A fitted model's guesses for real and hypothetical materials (not simulated directly):

We ran ML-r2SCAN+rVV10 with HSE06 band edges on monolayer GaS on HfN(100) (remark: this method failed a lab check) and found that its n-type Schottky barrier height is 0.57 eV.
When monoclinic Ba₂Te₂WO₁₀ in P2₁/c (300 K) is calculated with ML-r²SCAN, the lattice contribution to thermal conductivity in the isotopically pure limit is 1.46 W/m-K.
We ran ML-r2SCAN+rVV10 on Ga2Si2BiTe4Se in I4/m and found that its effective mass (holes) is 0.67 m₀.
When amorphous Te86Si7Sn7 oxide is calculated with ML-r2SCAN+rVV10 (remark: a learned potential made the glass), the modulus of elasticity in tension is 48.3 GPa.
When monoclinic C₄H₃N₅ in P2₁/c is calculated with ML-r2SCAN+rVV10, the effective mass (holes) is 8.0 m₀.
We ran ML-r2SCAN+U and HSE06 on Ba8La15TiO32 in C2/m and found that its clamped-ion dielectric permittivity ε(∞) is 3.75.
When hexagonal CaLaIn(0001) in P6₃/mmc is calculated with ML-RPBE, the ΔE_H (RPBE) is -0.57 eV.
When ML arsenene on a MoSi₂(110) electrode is calculated with ML-r2SCAN+rVV10, the unrelaxed work of adhesion is 1.36 J/m2.
When the NiB/3C-SiC(100) contact is calculated with ML-r2SCAN with HSE06 band edges (remark: this method failed a lab check), the n-type Schottky barrier height is 0.57 eV.
We ran ML-r2SCAN+rVV10 on monolayer MoSSe (Se side down) on Cd(0001) and found that its unrelaxed work of adhesion is 0.46 J/m2.
When the In₀.₁₈₇₅Ga₀.₈₁₂₅N–Al₀.₆₈₇₅Ga₀.₃₁₂₅N heterointerface grown on GaN(0001) is calculated with ML-HSE06 + SOC (remark: this method failed a lab check), the conduction-band edge of Al₀.₆₈₇₅Ga₀.₃₁₂₅N above that of In₀.₁₈₇₅Ga₀.₈₁₂₅N is 1.36 eV.
We ran ML-r2SCAN+rVV10 on Pnma GeSe(001) on an Ia3̄ Dy₂O₃(110) substrate (remark: this method failed a lab check) and found that its work of separation (WoS) is 1.00 J/m2.